Approximate values from a learned model for real and hypothetical materials (not simulated directly)

Task: estimate the ML-DFT-r2SCAN result for Ba3GaAlSi2 (Imm2).
Answer: bulk modulus 37.0 GPa

Q: What does ML-DFT-r2SCAN give for Mg3Hf2TiN6 (C2/m)?
A: The bulk modulus is 199 GPa.